1. InVO₄ [Cmcm], In vacancy diffusion, ion charge: 3, path: the easiest: ML-HSE06 on a learned potential's paths migration energy 1.95 eV
2. CdGe₄Se₅ [R3m], Ge vacancy diffusion, ion charge: 2, path: the easiest: ML-r2SCAN on a learned potential's paths migration energy 1.03 eV
3. As₂Se₅ [P2₁/c], Se vacancy diffusion, ion charge: -2, path: the easiest: ML-r2SCAN on a learned potential's paths migration energy 0.73 eV
4. BaDyCuTe₃ [Cmcm], Cu vacancy diffusion, ion charge: 1, path: the easiest: ML-r2SCAN+rVV10 on a learned potential's paths migration energy 1.44 eV
5. CsTl₂NbS₄ [I4̄2m], Nb interstitial migration, ion charge: 2, path: the easiest: ML-r2SCAN+rVV10 on a learned potential's paths migration energy 0.83 eV
6. La₃VN₅ [I4/mcm], N vacancy diffusion, path: the easiest: ML-r2SCAN on a learned potential's paths migration energy 1.04 eV
7. P₂O₅ [C2/c], O vacancy diffusion, ion charge: -2, path: the easiest: ML-r2SCAN on a learned potential's paths migration energy 1.28 eV
8. CdGaAsS [R3m], S interstitial migration, path: the easiest: ML-HSE06 on a learned potential's paths migration energy 0.54 eV
9. Na₂HPO₄ [P2₁/c], Na interstitial migration, ion charge: 2, path: the easiest: ML-r2SCAN on a learned potential's paths migration energy 0.32 eV
10. BaSr₃Bi₈S₁₆ [C2/m], Sr vacancy diffusion, ion charge: 2, path: the easiest: ML-HSE06 on a learned potential's paths migration energy 1.40 eV
11. Hf₅Ga₃Al [P6₃/mcm], Hf interstitial migration, path: the easiest: ML-r2SCAN on a learned potential's paths migration energy 0.47 eV
12. Cd₂CrNbS₆ [C2/m], S vacancy diffusion, ion charge: -2, path: the easiest: ML-r2SCAN on a learned potential's paths migration energy 0.88 eV
13. Ca2CuO3 [Immm], Ca migration by the interstitial mechanism, charge: 2, path: the easiest: ML-r2SCAN on a learned potential's paths migration energy 0.91 eV
14. HfO2 [Pbca], O migration by the vacancy mechanism, charge: -2, path: the easiest: ML-HSE06 on a learned potential's paths migration energy 0.67 eV
15. Tb₂MgS₄ [I4̄2d], Tb vacancy diffusion, ion charge: 2, path: the easiest: ML-HSE06 on a learned potential's paths migration energy 1.50 eV
16. LiPaO3 [R3c], Li migration by the interstitial mechanism, charge: 1, path: the easiest: ML-r2SCAN on a learned potential's paths migration energy 0.60 eV